1. HgO2 in Pna21: ML-HSE06 electronic permittivity 4.48
2. Ca3AlAs3 in Cmce: ML-r²SCAN and r²SCAN+rVV10 electronic permittivity 8.1
3. Y2CuS2O14W2 in P-1, #2: ML-r²SCAN and HSE06 electronic permittivity 3.44
4. La2DyO4I in P4/mmm, #123: ML-r²SCAN electronic permittivity 4.50
5. ZnLi2SiC2 in R-3m, #166: ML-r²SCAN electronic permittivity by r2SCAN 7.70
6. NbSnF7 in P2_1, #4: ML-HSE06 electronic permittivity 2.78
7. TiAcO2N in Pc, #7: ML-r²SCAN electronic permittivity by r2SCAN 7.12
8. C20H19N in Pca2_1, #29: ML-r²SCAN and r²SCAN+rVV10 electronic permittivity 2.93
9. iron(III) fluoride (FeF3) in P-3c1, #165: ML-r²SCAN electronic permittivity 2.80
10. Tl2SBr4 in I4/mmm, #139: ML-HSEsol electronic permittivity 4.43
11. KBeAlAsP in Imm2: ML-r²SCAN and r²SCAN+rVV10 electronic permittivity 6.78
12. SnBaOS in Pnma, #62: ML-HSE06 electronic permittivity 5.35
13. BaTl2O4 in P-1, #2: ML-r²SCAN+U electronic permittivity 5.22
14. LaB3N4 in P2/c: ML-r²SCAN electronic permittivity 5.29
15. C7H15NO3 in P2_1, #4: ML-r²SCAN electronic permittivity 2.34
16. Ba3SbBO3 in P6_3/mmc, #194: ML-r²SCAN electronic permittivity 5.01